ML estimates for possibly hypothetical materials (not simulated directly)

Within ML-r²SCAN, SmZn2 (Imma) is found to have an imaginary part of the dielectric function at 633 nm of 14.6. Within ML-r²SCAN, AgPd5Sb (#123) is found to have a stiffness matrix element C33 of 180 GPa.